Machine-learning estimates, not calculations

CuAu(101) on Al-ended Ta2AlC(0001) (211 MAX structure) by surrogate r2SCAN+rVV10 (remark: this method has passed no lab check, and failed one on pairs that react) → work of interfacial separation per unit area 3.11 J m-2
P4132 Ta3Al2C(100) on Pnma Pt2Ge3(201) by surrogate r2SCAN+rVV10 → interface separation energy 3.35 J m-2
rhombohedral RbHoS2 (0001)/tetragonal Sm2O2Te (101) junction by surrogate r2SCAN+rVV10 → interface separation energy 0.75 J m-2
Pm-3m YPt3(110) on P63/mmc Cr2AlC(10-10) by surrogate r2SCAN+rVV10 → interface separation energy 3.19 J m-2
scheelite CaWO4 (112)/rhombohedral YOF (0001) junction by surrogate r2SCAN+rVV10 → interface separation energy 0.88 J m-2
D022 NbGa3 (101)/monoclinic Pt3Si (11-1) junction by surrogate r2SCAN+rVV10 → interface separation energy 3.34 J m-2
P63/mmc MnBi(10-10) on P42/mnm GeO2(110) by surrogate r2SCAN+rVV10 (remark: this method failed a lab check: work of separation) → interface separation energy 0.88 J m-2
L12 HfIr3 (100)/cubic Rb2S (110) junction by surrogate r2SCAN+rVV10 (remark: this method failed a lab check: work of separation) → interface separation energy 1.49 J m-2
Pnma CuSbS2(001) on P-3m1 MgI2(0001) by surrogate r2SCAN+rVV10 → interface separation energy 0.23 J m-2
WC-type MoP (10-10)/orthorhombic Nb2C (100) junction by surrogate r2SCAN+rVV10 → interface separation energy 3.82 J m-2
tetragonal CdSiAs2 (101)/cubic AlAs (110) junction by surrogate r2SCAN+rVV10 → interface separation energy 0.75 J m-2
cubic C (110)/rhombohedral BaNiF6 (10-10) junction by surrogate r2SCAN+rVV10 → interface separation energy 0.9 J m-2